All results below come from a machine-learned surrogate that estimates what the named method would give; none is a calculation or measurement. Some random noise has been added.

Going by ML-HSE06, the neutral complex binding energy for substitutional B on the Ge site and a single B interstitial in adjacent positions in the SiGe (F-43m) lattice should be 2.3 eV.
The ML-r2SCAN+rVV10 data give the work of separation (relaxed, with the impurity staying on whichever surface gives the lower energy) for Fe2P-type Pd2Si(0001) covered first with F at 10.4 atoms per nm² and then with Tl(0001) (remark: this method has passed no lab check, and failed one on pairs that react) as 0.91 J/m2.
Evaluating the defect binding energy (pair and separate parts all uncharged, positive means bound) for the H_P substitutional defect with interstitial Cl as its nearest neighbour in InP with ML-HSE06 gives 3.2 eV.
We consider the 1NN complex of a single Ru interstitial with one C atom in place of a host As atom in BAs (F-43m), for which the ML-HSE06 neutral binding energy (referenced to the two isolated neutral defects, positive if pairing is favoured) is 2.75 eV.
With exchange and correlation described by ML-HSE06, the cumulative binding energy for the SeN3V cluster in germanium (remark: all defects neutral) is about 7.6 eV.
Entry for a cluster of two S substituted next to a vacancy in Si after capturing a single Hf interstitial (remark: all defects neutral): ML-HSE06 incremental interstitial binding energy = 3.29 eV.
Our ML-HSE06 estimate of the pair binding energy (neutral charge states, negative if unbound) for one vanadium atom in an interstitial position and an extra Ni atom between lattice sites in adjacent positions in the MgO (Fm-3m) lattice is 1.97 eV.
The ML-r2SCAN prediction for the work of separation (relaxed separated slabs minus the joined interface, per unit area, with the impurity on its preferred side) of the Cu(001)/Al2O3(11-20) (corundum structure) stack with 1.4e15 B atoms per square centimetre between the layers (remark: not checked against measurements) is about 0.8 J/m2.
The ML-r2SCAN functional places the best-site segregation energy for an interface between La and Ge(110) containing an extra Sc atom between lattice sites (remark: an idealized interface) at -3.0 eV.
In the ML-HSE06 description of one Sc atom in an interstitial position paired with Co at a site normally held by Si at nearest-neighbour distance in hafnon, HfSiO4 (remark: all defects neutral), the defect-defect binding energy is 7.87 eV.
